Machine-learning estimates, not calculations

4H-silicon carbide, Co interstitial defect next to a H interstitial defect / ML-predicted HSE06 hybrid DFT (remark: shallow levels aren't counted) / (0/1-) defect level above the top of the valence band: 3.09 eV
wurtzite GaN (space group P63mc), Li on Ga's site next to a vacancy of Ga / estimated HSE06 hybrid DFT (remark: shallow levels aren't counted) / (0/1-) defect level above the top of the valence band: 1.27 eV
baddeleyite-type hafnium dioxide, Mg replacing Hf next to a Fe interstitial defect / ML-HSE06 hybrid DFT / pair binding energy for neutral defects (positive if bound): 5.26 eV
theta-aluminium oxide, N replacing O next to P replacing O / ML-HSE06 hybrid DFT / pair binding energy for N_O¹⁻ + P_O¹⁻ -> (N_O–P_O)²⁻ (positive if bound): -0.39 eV